cubic NaCl(100) deposited on tetragonal Ba2HfS4(001) / ML-r2SCAN+rVV10 with HSE06 band edges / valence offset (film less substrate): -2.62 eV
Sr(BF4)F [Cc] / ML-r2SCAN and HSE06 / static permittivity: 5.50
Y3ScO6 [Cmc21], Al on Sc's site, in the growth that favours it most / ML-r2SCAN with HSE06 band edges (remark: further charges may be stable) / formation energy with Fermi level in mid gap: 0.07 eV
CaZnTe3O11 [R-3m, no. 166], Cd substitutional on Ca (CdCa) / ML-DFT-HSE06 (remark: further charges may be stable) / transition level above valence band (0/-1): 3.87 eV
crystalline Hf3AlC4 deposited on a-Al2O3 / ML-DFT-r2SCAN (remark: a learned potential made the glass; this method failed a lab check) / effective work function: 3.65 eV
Ba2Sr2BeO5 [Cmcm, no. 63] / ML-DFT-r2SCAN / hole mass: 2.20 m_e
Ca3Au4Ga7 [C2/m, no. 12] / ML-DFT-r2SCAN / shear modulus: 31.2 GPa
FrY(SeO4)2 [P-3, no. 147] / ML-DFT-r2SCAN / bulk modulus: 16.7 GPa